Task: estimate the ML-r2SCAN+rVV10 with HSE06 band edges result for monolayer MoSSe (Se side down) on HfN(100) (remark: this method failed a lab check).
Answer: electron barrier height 0.4 eV

Task: estimate the ML-r2SCAN+rVV10 with HSE06 band edges result for the Al(100)/MoSSe monolayer (Se side down) contact (remark: this method failed a lab check).
Answer: electron barrier height 0.8 eV

Q: What does ML-r2SCAN+rVV10 with HSE06 band edges give for monolayer InSe on Ga(010) (remark: this method failed a lab check)?
A: The electron barrier height is 0.3 eV.

Q: What does ML-r2SCAN+rVV10 with HSE06 band edges give for the Sb(0001)/PtSe₂ monolayer contact (remark: this method failed a lab check)?
A: The electron barrier height is 0.4 eV.

Q: What does ML-r2SCAN+rVV10 with HSE06 band edges give for the Ni(100)/ZrS₃ monolayer contact (remark: this method failed a lab check)?
A: The electron barrier height is 0.2 eV.

Task: estimate the ML-r2SCAN+rVV10 with HSE06 band edges result for the Rh(100)/HfS₂ monolayer contact (remark: this method failed a lab check).
Answer: electron barrier height 0.6 eV

Q: What does ML-r2SCAN+rVV10 with HSE06 band edges give for the Ir(110)/ZrSe₂ monolayer contact (remark: this method failed a lab check)?
A: The electron barrier height is 0.5 eV.

Q: What does ML-r2SCAN+rVV10 with HSE06 band edges give for the Mo(110)/MoTe₂ monolayer contact (remark: this method failed a lab check)?
A: The electron barrier height is 0.6 eV.

Task: estimate the ML-r2SCAN+rVV10 with HSE06 band edges result for the NbC(100)/α-In₂Se₃ monolayer (octahedral In down) contact (remark: this method failed a lab check).
Answer: electron barrier height -0.5 eV

Task: estimate the ML-r2SCAN+rVV10 with HSE06 band edges result for monolayer α-In2Se3 (tetrahedral In down) on Pd(111) (remark: this method failed a lab check).
Answer: electron barrier height 0.6 eV

Task: estimate the ML-r2SCAN+rVV10 with HSE06 band edges result for the Y(0001)/WS₂ monolayer contact (remark: this method failed a lab check).
Answer: electron barrier height 0.6 eV

Task: estimate the ML-r2SCAN+rVV10 with HSE06 band edges result for the Ru(0001)/SnS monolayer contact (remark: this method failed a lab check).
Answer: electron barrier height 0.8 eV

Q: What does ML-r2SCAN+rVV10 with HSE06 band edges give for the AuAl₂(111)/PtTe₂ monolayer contact (remark: this method failed a lab check)?
A: The electron barrier height is 0.8 eV.

Task: estimate the ML-r2SCAN+rVV10 with HSE06 band edges result for monolayer GeS on Ag(110) (remark: this method failed a lab check).
Answer: electron barrier height 0.8 eV

Task: estimate the ML-r2SCAN+rVV10 with HSE06 band edges result for the RuAl(110)/MoSi₂N₄ monolayer contact (remark: this method failed a lab check).
Answer: electron barrier height 0.6 eV

Q: What does ML-r2SCAN+rVV10 with HSE06 band edges give for the NiSi₂(110)/PtTe₂ monolayer contact (remark: this method failed a lab check)?
A: The electron barrier height is 0.8 eV.

Q: What does ML-r2SCAN+rVV10 with HSE06 band edges give for the Hf(0001)/HfSe₂ monolayer contact (remark: this method failed a lab check)?
A: The electron barrier height is 0.2 eV.

Q: What does ML-r2SCAN+rVV10 with HSE06 band edges give for monolayer WSSe (S side down) on Cu3Au(111) (remark: this method failed a lab check)?
A: The electron barrier height is 0.5 eV.

Q: What does ML-r2SCAN+rVV10 with HSE06 band edges give for monolayer WSSe (S side down) on ZrC(100) (remark: this method failed a lab check)?
A: The electron barrier height is 0.2 eV.

Task: estimate the ML-r2SCAN+rVV10 with HSE06 band edges result for the Bi(011̄2)/InSe monolayer contact (remark: this method failed a lab check).
Answer: electron barrier height 0.2 eV

Q: What does ML-r2SCAN+rVV10 with HSE06 band edges give for the Pb(100)/α-In₂Se₃ monolayer (tetrahedral In down) contact (remark: this method failed a lab check)?
A: The electron barrier height is 0.2 eV.

Q: What does ML-r2SCAN+rVV10 with HSE06 band edges give for the Co(101̄0)/Sb₂Te₃ monolayer contact (remark: this method failed a lab check)?
A: The electron barrier height is -0.3 eV.

Q: What does ML-r2SCAN+rVV10 with HSE06 band edges give for the Pd(111)/ZrS₂ monolayer contact (remark: this method failed a lab check)?
A: The electron barrier height is 0.6 eV.

Q: What does ML-r2SCAN+rVV10 with HSE06 band edges give for the WSi₂(110)/SnSe₂ monolayer contact (remark: this method failed a lab check)?
A: The electron barrier height is 0.1 eV.